This document contains no calculations or measurements, only machine-learned estimates of what each named method would give. Some random noise has been added.

[estimated r2SCAN+rVV10] The relaxed separation work for the In(101)/Mn5Si3-type Ti5Si3(10-10) interface after the addition of Mn at a coverage of 1 ML (remark: this method has passed no lab check, and failed one on pairs that react) is 3.1 J/m2.
For a single H interstitial trapped by the dopant-decorated vacancy ZnV in Si, we find the estimated HSE06 sequential binding energy (energy with which the preformed neutral cluster holds one further neutral interstitial) to be about 2.60 eV.
According to estimated r2SCAN, the relaxed film-substrate work of separation for La2O3(0001) (A-type sesquioxide structure) covered first with N at 13.1 atoms per nm² and then with Pd(111) (remark: not checked against measurements) equals 0.08 J/m2.
With the estimated r2SCAN functional, the interfacial segregation energy for Sb on a host lattice site at the junction of Sr and Ge(111) (remark: an idealized interface) works out to -1.39 eV.
Density functional theory with estimated HSE06 puts the pair binding energy for a complex of substitutional P on the As site and N at an interstitial site at nearest-neighbour separation in GaAs (F-43m) (remark: all defects neutral) at about 0.81 eV.
Estimated r2SCAN predicts the segregation energy per dopant atom for one Pt atom in an interstitial position at an interface site in the NbPt2/Si(111) stack (remark: an idealized interface) to be -1.9 eV.
Result for Au at an interstitial site at the boundary between Ge(001) and a film of Os (remark: an idealized interface), estimated r2SCAN level, bulk-to-interface transfer energy (dopant energy at the best interface site minus that in the semiconductor): about -2.3 eV.
Our estimated r2SCAN estimate of the segregation energy per atom (most stable interface position minus a position inside the semiconductor) for substitutional Sb on the Si site at the interface of Si(110) with an overlayer of Be (remark: an idealized interface) is -0.31 eV.
According to estimated r2SCAN+rVV10, the relaxed separation work for a layer of Tl(0001) on a substrate of antifluorite-type Na2O(111) with a sheet density of 5.5e14 Mg atoms per cm² sandwiched between them (remark: this method failed a lab check: a work of adhesion's change between two substrates) equals 0.8 J/m2.
The estimated HSE06 value of the pair stabilization energy (energy saved by combining two neutral defects into a neutral complex) for a defect pair in SiGe with Ba occupying one Si site next to the Re_Ge substitutional defect is 2.0 eV.
Estimated r2SCAN+rVV10 predicts the relaxed work of separation (impurity left on the energetically preferred surface) for Ir(001) deposited over 7.9 F atoms per square nanometre on CaF2(111) (fluorite structure) (remark: this method failed a lab check: a work of adhesion's change between two substrates) to be 0.63 J/m2.
Entry for silicon containing one N atom in an interstitial position attached to a vacancy decorated with three Sn on adjacent substitutional sites: estimated HSE06 sequential binding energy (energy with which the preformed neutral cluster holds one further neutral interstitial) = 2.8 eV.
Applied to substitutional Ta on the B site and substitutional O on the N site in adjacent positions in the bulk hexagonal BN lattice (remark: all defects neutral), estimated HSE06 gives the defect-pair binding energy as 2.2 eV.
Estimated HSE06 predicts the binding energy (separated minus paired, all defects neutral) for the 1NN complex of a single C atom replacing Si with N on the O sublattice in ZrSiO4 (I41/amd) to be 1.00 eV.
With exchange and correlation described by estimated HSE06, the interstitial trapping energy (energy before capture minus energy after, neutral charge states throughout) for interstitial Mn held at a vacancy decorated with two S on adjacent substitutional sites in Ge is 3.0 eV.
At the estimated r2SCAN+rVV10 level, the work of adhesion (energy per area to part the interface into relaxed surfaces, leaving the impurity where the energy is lower) for TiSi(210) (FeB structure) coated with Sn(100), with an amount of H equivalent to 0.81 ML at the boundary (remark: this method has passed no lab check, and failed one on pairs that react) is about 0.7 J/m2.
